Rough figures, taken from calculations and perturbed at random

| Compound | Space group | System | Method | Remark | Result |
|---|---|---|---|---|---|
| bulk hexagonal BN | - | complex of boron at a nitrogen site and boron replacing a nitrogen atom | approximate HSE06 | - | pair binding energy (B_N(0) + B_N(0) → B_N–B_N(0)) 2.78 eV |
| bulk 2H-WSe2 | - | W vacancy next to a single N atom replacing Se | approximate HSE06 | N_Se–v_W(0) is lower with its parts further apart | energy released by the reaction N_Se(0) + v_W(0) → N_Se–v_W(0) -0.37 eV |
| ZrO2 | - | Cu_int(+1), monoclinic | approximate r2SCAN | - | migration barrier (within the (1 0 0) plane) 1.74 eV |
| polar orthorhombic HfO2 | - | Ti at a site normally held by Hf immediately neighbouring the H interstitial | approximate HSE06 | - | transition level below conduction band (+2/+1) 5.65 eV |
| diamond | - | N at a C site next to S at a C site | approximate HSE06 | N_C–S_C(-1) has rearranged away from the named sites | location of ε(+1/-1) above the valence band edge 4.64 eV |
| 2H-MoS2 | P63/mmc | 1NN complex of a vacancy on the S sublattice with a single O atom replacing S | approximate HSE06 | - | 0/-1 thermodynamic level (from VBM) 1.1 eV |
| α-Al2O3 | R-3c | C_O-Hf_Al pair | approximate HSE06 | C_O–Hf_Al(-3) has rearranged away from the named sites; the host may rearrange around C_O–Hf_Al(-3) | position of the -1/-3 level above the VBM 7.95 eV |
| wurtzite ZnO | P63mc | single O vacancy in the first coordination shell of a single H interstitial | approximate HSE06 | - | binding energy of the +3 complex -0.97 eV |
| Hf0.5Zr0.5O2 in hafnia's polar orthorhombic form, with Hf and Zr in alternate (001) planes | - | extra, interstitial O atom beside F in place of one O atom | approximate HSE06 | F_O–O_i(-1) has rearranged away from the named sites; the host may rearrange around F_O–O_i(-3) | transition level above valence band (-1/-3) 4.79 eV |
| zinc-blende GaAs | - | Sn replacing a Ga atom paired with substitutional Te on the As sublattice | approximate HSE06 | - | binding energy (positive if they attract) (Sn_Ga(+1) + Te_As(+1) + 2 e⁻ → Sn_Ga–Te_As(0)) 0.2 eV |
| 4H-SiC | - | C on Si's site next to F on C's site | approximate HSE06 | - | E(+3/+2) − E_VBM 0.7 eV |
| GaSb | - | interstitial Sn with charge +2, zinc-blende | approximate HSE06 | - | long-range migration barrier (in all three dimensions) 1.21 eV |
| CaF2 | Fm-3m | complex of interstitial F and a F_i interstitial | approximate HSE06 | - | energy of the +1/0 transition above the valence band top 1.4 eV |
| cuprite Cu2O | - | N replacing an O atom | approximate HSE06 | - | thermodynamic charge transition level (0/-1) from the valence band 0.76 eV |
| hexagonal La2O3 | - | Sb in interstitial configuration [-1] | approximate r2SCAN | - | kinetic barrier to long-range diffusion (within the (0 0 1) plane) 0.49 eV |
| wurtzite GaN | - | Li_Ga-Mn_Ga pair | approximate HSE06 | - | binding energy with the Fermi level at mid-gap -0.03 eV |
| wurtzite AlN | - | Mg_Al-Sc_Al pair | approximate HSE06 | - | binding energy (positive if they attract) (between neutral defects) 0.05 eV |
| α-quartz SiO2 | P3221 | C atom occupying a Si site next to a Na_i interstitial | approximate HSE06 | the host may rearrange around C_Si–Na_i(-1); C_Si–Na_i can rearrange into a lower defect | ε(0/-1) − E_V 6.03 eV |
| rock-salt TaC | - | Zn_Ta bound to a nearest-neighbour Ta vacancy | approximate r2SCAN | The lowest form has the vacancy as far from the guest as the definition allows, so they may repel, and be kept together only by the definition | rate-limiting migration barrier (in all three dimensions) 4.43 eV |
| cubic Y2O3 | Ia-3 | Hf substituting for Y and the H interstitial on neighbouring sites | approximate HSE06 | - | energy released by the reaction Hf_Y(+1) + H_i(-1) → Hf_Y–H_i(0) 0.2 eV |
| silicon | - | C on Si's site next to interstitial C | approximate HSE06 | - | ε(0/-1) − E_V 0.71 eV |
| rhombohedral LaAlO3 | - | nearest-neighbour configuration of F at a site normally held by O and N occupying one O site | approximate HSE06 | the host may rearrange around F_O–N_O(+3); the host may rearrange around N_O(+2) | binding energy of the pair in charge state +3 -0.17 eV |
| quartz-type GeO2 | - | O-site Cl with an adjacent O vacancy in the +1 charge state | approximate r2SCAN | - | migration enthalpy (along [0 0 1]) 3.55 eV |
| Ga2O3 | C2/m | S in interstitial configuration [+2], β-phase | approximate r2SCAN | - | migration energy (along [0 1 0]) 1.07 eV |
| rutile TiO2 | - | Al-on-Ti substitution adjacent to a single Nb atom replacing Ti | approximate HSE06 | sensitive to the host's soft mode | ε(+2/+1) referenced to the valence band edge 0.26 eV |
| cubic Sc2O3 | Ia-3 | first-neighbour pair formed by Si on the Sc sublattice and a single N atom replacing O | approximate HSE06 | - | ε(+5/+4) − E_V 0.29 eV |
| wurtzite BeO | P63mc | O monovacancy directly beside the V_Be defect | approximate HSE06 | - | association energy for v_Be(-2) + v_O(0) → v_Be–v_O(-2) 0.49 eV |
| β-Si3N4 | P63/m | C on N's site next to P on Si's site | approximate HSE06 | - | binding energy, neutral complex from neutral partners 4.38 eV |
| ZB InP | - | S substituting for P and a vacancy left by a missing P atom on neighbouring sites | approximate HSE06 | the host may rearrange around S_P–v_P(0) | neutral-state association energy 0.77 eV |
| HfSiO4 | I41/amd | Ar on interstitial sites carrying total charge 0, zircon-type | approximate r2SCAN | - | hopping barrier for long-range diffusion (along [0 0 1]) 0.3 eV |
| tetragonal SrTiO3 | - | F on O's site next to Nb on Ti's site | approximate HSE06 | sensitive to the host's soft mode; the perfect host can distort, which the reference lacks | E_B (neutral) 0.07 eV |
| rutile SnO2 | - | Al on Sn's site next to Al on Sn's site | approximate HSE06 | - | transition level for 0/-1 relative to the VBM 0.3 eV |